Every entry in this file is a machine-learned estimate of what the listed functional would return, not a calculated or measured result. Some random noise has been added.

For one Zn atom in an interstitial position as a nearest neighbour of substitutional W in Si (Fd-3m), estimated HSE06 gives the binding energy (separated minus paired, all defects neutral) as 1.82 eV.
According to estimated HSE06, the cluster binding energy (isolated neutral vacancy and dopants minus the neutral cluster) for a vacancy whose nearest neighbours include one P and two Zn in Si equals 5.2 eV.
We report the estimated r2SCAN relaxed work of separation for the Cu(111)/monoclinic tungsten trioxide-type WO3(010) boundary decorated with H at 0.15 monolayer coverage (remark: not checked against measurements) as about 0.4 J/m².
Within the estimated r2SCAN approximation, the work of separation (relaxed separated slabs minus the joined interface, per unit area, with the impurity on its preferred side) for Cr(110) in contact with rock salt-type VC(001) across an interface containing 9.1 atoms/nm² of S (remark: not checked against measurements) takes the value 0.3 J/m2.
Evaluating the binding energy (drop in energy from two distant neutral defects to one neutral pair) for substitutional P on the Ca site adjacent to the F_i defect in CaF2 (Fm-3m) with estimated HSE06 gives about 6.84 eV.
The table lists the estimated r2SCAN+rVV10 relaxed separation work for the Mo(110)/Mo2C(101) (ζ-Fe2N structure) interface after the addition of Ti at a dose of 1.3e15 cm^-2 (remark: this method has passed no lab check, and failed one on pairs that react) as about 4.8 J/m2.
